Estimates, from a fitted model

Columns: ML-estimated volume modulus [GPa]; ML-estimated thermal conductivity [W/(cm K)]; ML-estimated hardness [GPa]
BCo3Mg, 174 0.203 9.2
AgCuF3, 65 0.0139 1.64
Na1.8K0.2TbO3, 77 0.0240 4.23
B2Ni5P (I4/mcm, no. 140), 212 0.193 9.4
Tb3CCl5, 42.3 0.0139 2.57
Co2.14Mg0.86O4, 211 0.124 12.6
Cr2CO4, 116 0.053 11.0
CuCSO, 26.1 0.0221 2.45
SrAg2.42Si1.58, 73 0.278 3.54
Yb2Nd2Ga2CoSe10, 58 0.0083 3.29
Zn36Ga4.9Gd0.1Ni8, 103 0.52 4.63
K2O3, 30.9 0.0170 1.44
Mo2S, 163 0.115 5.7
LiNiF3, 83 0.0429 2.50
Zr3Fe8N, 154 0.114 8.9
Cs4ZnP2, 15.7 0.0070 1.08
Fe1.54Mg0.46SiS4, 62 0.0188 3.56
CuCr3Se6, 78 0.0178 3.64
Fe2.84O3.6S0.4, 126 0.0329 5.4
K4CaTi4Zn15O26, 102 0.0243 5.8
Ta0.96Nb0.04B, 302 0.62 30.1
Immm Zr3B4, 200 0.53 20.9
RbTa3, 63 0.151 2.95
CaSi(BO3)2, 140 0.071 9.7
NbSi, 196 0.288 13.2
Al0.51Fe0.49O2H, 147 0.065 9.0
Y4Fe2O9, 149 0.058 8.0
F2, 4.01 0.0233 0.52
CeCo4P9Ge3, 130 0.074 10.6
Au0.83In0.17, 132 0.69 1.80
Mg0.96Mn0.04O2H2, 41.3 0.129 3.48
ScClO, 42.5 0.083 3.94